orthorhombic Ga$_4$Ca$_3$O$_9$ in #35; ML-r2SCAN; m$_h$* 8.0 m_e
monoclinic W$_2$CaO$_6$ in #9; ML-r2SCAN+U; m$_h$* 2.20 m_e
monoclinic GaMgLiAt$_6$ in #14; ML-r2SCAN+rVV10; m$_h$* 1.30 m_e
palmierite-type Ba$_3$P$_2$O$_8$; ML-r2SCAN; m$_h$* 3.6 m_e
monoclinic Tl$_2$Li$_2$Se$_3$S in #5; ML-r2SCAN+rVV10; m$_h$* 0.80 m_e
triclinic Ta$_2$Cu$_3$Sb$_6$Mo$_{10}$O$_{42}$ in #1; ML-r2SCAN+U; m$_h$* 9.1 m_e
monoclinic RbBa$_3$Ge$_2$OsO$_{10}$ in #9; ML-r2SCAN; m$_h$* 16.8 m_e
hexagonal YO$_3$H$_3$ in #176; ML-r2SCAN; m$_h$* 1.21 m_e
LaInSe3 in C2/m; ML-r2SCAN+rVV10; m$_h$* 0.81 m_e
rhombohedral WZnCd$_2$O$_6$ in #146; ML-r2SCAN; m$_h$* 2.22 m_e
monoclinic C$_{22}$H$_{18}$Br$_2$N$_2$O$_8$ in #12; ML-r2SCAN+rVV10; m$_h$* 7.3 m_e
Mg4CdIn2Bi2TeSe10 in P-1; ML-r2SCAN+rVV10; m$_h$* 0.89 m_e
orthorhombic HfLiNaSe$_3$ in #63; ML-r2SCAN+rVV10; m$_h$* 0.56 m_e
triclinic C$_{13}$H$_8$ClN$_3$O in #2; ML-r2SCAN+rVV10; m$_h$* 6.5 m_e
Tl2Ag2UTe4 in Pca21; ML-r2SCAN; m$_h$* 1.46 m_e
monoclinic PtMg$_2$F$_8$ in #12; ML-r2SCAN+U; m$_h$* 7.1 m_e
orthorhombic MoW$_2$S$_6$ in #63; ML-r2SCAN+rVV10; m$_h$* 0.76 m_e
monoclinic Sn$_3$ZrTe$_4$O$_{20}$ in #14; ML-r2SCAN; m$_h$* 3.9 m_e
triclinic Rb$_2$UO$_2$Cl$_4$·2H$_2$O in #2; ML-r2SCAN; m$_h$* 10.6 m_e
NaMg(CN)3 in R-3; ML-r2SCAN; m$_h$* 5.5 m_e
CuAg2H7NF3 in C2/c; ML-r2SCAN; m$_h$* 2.67 m_e
Y8ScAl7O24 in P-1; ML-r2SCAN; m$_h$* 2.63 m_e
triclinic Ti$_2$AlLiO$_6$ in #1; ML-r2SCAN; m$_h$* 3.7 m_e
BaGdBr5 in C2/c; ML-r2SCAN; m$_h$* 1.63 m_e